Surrogate-model predictions for materials that may not exist (not simulated directly).

When NiPd$_{12}$Pt$_3$ (space group P4/mmm, #123) is calculated with ML-r²SCAN, the energy of formation is 0.00 eV per atom.
We ran ML-r²SCAN+rVV10 with HSE06 band edges on the W(110)–spinel-type ZnGa$_2$O$_4$(001) interface and found that its electron barrier is 0.63 eV.
When Bi$_3$NdTi (space group Pbcm, #57) is calculated with ML-r²SCAN+rVV10, the energy of formation is -0.60 eV per atom.
When an InAs$_{1-x}$Sb$_x$ (x = 0.5)/In$_x$Ga$_{1-x}$Sb (x = 0.5625) heterostructure on Al$_{0.75}$Ga$_{0.25}$As$_{0.1875}$Sb$_{0.8125}$(001) is calculated with ML-HSE06 + SOC (remark: this method failed a lab check), the hole barrier from the first layer into the second is -0.31 eV.